Output of a DFT surrogate for known or invented materials.

With ML-r2SCAN, we obtain for amorphous silicon magnesium oxynitride (Mg/(Si+Mg) = 0.06, N/(N+O) = 0.16) (remark: a learned potential made the glass) an estimated E_gap (incl. tail states) of 4.01 eV. With ML-r2SCAN, we obtain for a-Si0.71Sc0.22Al0.07O1.86 (remark: a learned potential made the glass) an estimated E_gap (incl. tail states) of 4.39 eV. Calculations on a-Te0.37S0.32Ge0.25Sb0.06 with ML-r2SCAN+D3 (remark: a learned potential made the glass) yield an estimated bandgap without tail states of 1.29 eV. Calculations on amorphous As63Ta26Mg11 oxide with ML-r2SCAN (remark: a learned potential made the glass) yield an estimated E_gap (incl. tail states) of 3.45 eV. Calculations on a-Si0.81La0.12Ti0.07O1.94 with ML-HSE06 (remark: a learned potential made the glass) yield an estimated E_gap (incl. tail states) of 5.15 eV. Calculations on amorphous Si51Ta49 oxide with ML-r2SCAN (remark: a learned potential made the glass) yield an estimated E_gap (incl. tail states) of 3.99 eV. Calculations on a-S0.71Te0.16Ga0.13 with ML-r2SCAN+D3 (remark: a learned potential made the glass) yield an estimated bandgap without tail states of 1.23 eV. Calculations on amorphous silicon aluminum oxynitride (Al/(Si+Al) = 0.04, N/(N+O) = 0.27) with ML-r2SCAN (remark: a learned potential made the glass) yield an estimated E_gap (incl. tail states) of 3.88 eV. Calculations on amorphous Si91Mg4Ti5 oxynitride with 33% N with ML-HSE06 (remark: a learned potential made the glass) yield an estimated E_gap (incl. tail states) of 3.34 eV. Calculations on amorphous silicon aluminum oxynitride (Al/(Si+Al) = 0.46, N/(N+O) = 0.27) with ML-r2SCAN (remark: a learned potential made the glass) yield an estimated E_gap (incl. tail states) of 3.63 eV. With ML-HSE06, we obtain for amorphous tantalum silicon aluminum oxynitride (Si/(Ta+Si+Al) = 0.33, Al/(Ta+Si+Al) = 0.16, N/(N+O) = 0.29) (remark: a learned potential made the glass) an estimated E_gap (incl. tail states) of 3.43 eV. Calculations on amorphous magnesium silicon oxynitride (Si/(Mg+Si) = 0.42, N/(N+O) = 0.22) with ML-r2SCAN (remark: a learned potential made the glass) yield an estimated E_gap (incl. tail states) of 3.26 eV.